Estimated by a model fitted to DFT

bixbyite Sc2O3, O vacancy immediately neighbouring Mg at a site normally held by Sc | ML-predicted HSE06 (remark: shallow levels aren't counted) | +1/0 thermodynamic level (from VBM) 3.92 eV